Estimated by a model fitted to DFT

[estimated r2SCAN+rVV10] MgCu2(111) on a Lu(10-10) substrate: interfacial work of separation = 3.15 J/m^2
[estimated r2SCAN+rVV10] Cmc21 Sr2Nb2O7(010) on Fm-3m SrF2(110): interfacial work of separation = 1.29 J/m^2
[estimated r2SCAN+rVV10] SrSi6N8(010) on an AlF3(01-12) substrate: interfacial work of separation = 1.59 J/m^2
[estimated r2SCAN+rVV10] CuTe(001) on a PbTi3O7(100) substrate (remark: this method failed a lab check: work of separation): interfacial work of separation = 0.26 J/m^2
[estimated r2SCAN+rVV10] Na(110) on a Ti3O(0001) substrate: interfacial work of separation = 1.31 J/m^2
[estimated r2SCAN+rVV10] SrIn2P2(0001) on a V2MoO8(010) substrate: interfacial work of separation = 1.8 J/m^2
[estimated r2SCAN+rVV10] Pt5Se4(001) on an YPt2(111) substrate: interfacial work of separation = 2.78 J/m^2
[estimated r2SCAN+rVV10] TiAl(101) on a CdP2(010) substrate (remark: this method failed a lab check: work of separation): interfacial work of separation = 1.79 J/m^2